Approximate values: calculated results with some random noise added.

Applied to Ga on In's site next to interstitial O in bixbyite In2O3 (Ia-3), approximate HSE06 hybrid DFT gives the (2+/+) thermodynamic transition level above the valence band edge as 0.52 eV.
The value we adopt for the approximate HSE06 hybrid DFT binding energy of the complex (neutral defects, isolated defects minus complex) of the V_S-Cl_S associate in 2H-molybdenum(IV) sulfide is 0.40 eV.
What does approximate HSE06 with spin–orbit coupling give for the change in electron Schottky barrier height of P in a void of the film (site 1, with 1 Ti, 2 Ge and 4 Si as neighbours) at a contact of amorphous Ti0.50(Si,Ge)0.50 on Si0.5Ge0.5, sample 14? 0.03 eV.
Approximate r2SCAN meta-GGA lowest energy found relative to the nearest-neighbour configuration for defects 4.36 Å apart in charge state -2 for the Ti_Hf-C_O associate in monoclinic hafnium dioxide: about 0.66 eV.
In the case of the Mn-for-Al or Mn-for-In substitution at the heterointerface of In₀.₅Al₀.₅As on (001)-oriented InP (1.43 x 10^14 cm^-2), the energy to transfer the dopant from the In₀.₅Al₀.₅As interior to the interface from approximate HSE06 hybrid DFT is 0.1 eV.
Next is F-43m ZnTe(110) on Ama2 Sr2GeSe4(100), where approximate r2SCAN+rVV10 with HSE06 band edges puts the E_v(ZnTe) - E_v(Sr₂GeSe₄) at 0.7 eV.
The approximate r2SCAN meta-GGA prediction for the upper bound on the migration barrier in the (0 1 0) plane of lanthanum hopping between interstitial positions in ordered ferroelectric HZO (Pc, +3 charge state) (remark: r2SCAN's barrier changed by -0.43 eV from the smaller supercell to the larger, so it may not be converged in the cell's size; In r2SCAN a form with the displaced host atom further from the guest, or the host further rearranged, lies up to 0.4 eV below the lowest compact form; The r2SCAN search in 96 sites also met a path whose top is at only about 2.9 eV; The lowest form's or the saddle's largest moves, in the smaller cell and then in HSE06, add up to over 0.8 Å, so HSE06's value is less sure) is about 3.4 eV.
